Q: What does ML-HSE06 hybrid DFT give for Cd on Ag's site in SrAgAsO4 [Cmcm] (remark: further charges may be stable)?
A: The transition level above valence band (+1/0) is 3.0 eV.